Output of a DFT surrogate for real and hypothetical materials:

[ML-r2SCAN] Ag (Fm-3m), dilute Ge solute: heat of solution from its element = 0.46 eV
[ML-r2SCAN+rVV10] C5H3CdN5O2 (P21/c): shear modulus = 8.7 GPa
[ML-r2SCAN+rVV10] ScNiSb(100) [F-43m]/HfH₂(101) [I4/mmm] (remark: this method failed a lab check): work of separation = 2.22 J/m²
[ML-r2SCAN] rhombohedral Sc₃UO (R-3c): predicted band gap = 0.00 eV
[ML-r2SCAN and r2SCAN+rVV10] CdMnGa4S8 (P-4): static permittivity = 8.5
[ML-r2SCAN] VPd₃ contact to GaP(100): interface energy = 0.28 J/m²
[ML-r2SCAN] MgAl2GeC3 (Pnma) (remark: without LO-TO splitting): top optical phonon = 835 cm⁻¹
[ML-r2SCAN+rVV10] LuMgTiH7 (P3m1), Lu and Ti on each other's sites, charge: 0: energy to exchange two nearby atoms = 1.33 eV